- RbHf$_{2}$As$_{5}$PbO$_{18}$ [#156]: ML-r2SCAN meta-GGA total IR intensity 20816 km/mol
- K$_{3}$Ba$_{9}$Ta$_{6}$V$_{4}$Ge$_{2}$O$_{36}$ [#19]: ML-r2SCAN+U and HSE06 total IR intensity 45929 km/mol
- Mg$_{2}$HgO$_{3}$ [#164]: ML-r2SCAN meta-GGA total IR intensity 3959 km/mol
- PbBi$_{4}$Ge$_{5}$O$_{18}$ [#1]: ML-r2SCAN meta-GGA total IR intensity 21100 km/mol
- Gd$_{3}$PdAlS$_{7}$ [#173]: ML-r2SCAN and HSE06 total IR intensity 5315 km/mol
- Zn$_{2}$Si$_{2}$As$_{3}$P [#5]: ML-r2SCAN meta-GGA total IR intensity 1860 km/mol
- NaCeO2 [P21/c]: ML-r2SCAN+U and HSE06 total IR intensity 2705 km/mol
- CoRh$_{4}$C$_{2}$O$_{10}$ [#14]: ML-r2SCAN+U and PBEsol+U total IR intensity 12356 km/mol